Surrogate-model predictions

film of orthorhombic RbO(011) on tetragonal AgInTe2(110)
functional: ML-estimated r2SCAN+rVV10
work of separation: 0.33 J/m^2

film of hexagonal YbSi2(10-11) on orthorhombic La2TiO5(001)
functional: ML-estimated r2SCAN+rVV10
remark: this method failed a lab check: work of separation
work of separation: 1.25 J/m^2

film of W(111) [Pm-3n] on rhombohedral PtCoO2(0001)
functional: ML-estimated r2SCAN+rVV10
work of separation: 7.12 J/m^2

Ta-ended 211 MAX-type Ta2AlC(0001)–Ni(111) interface
functional: ML-estimated r2SCAN+rVV10
remark: this method has passed no lab check, and failed one on pairs that react
work of separation: 5.36 J/m^2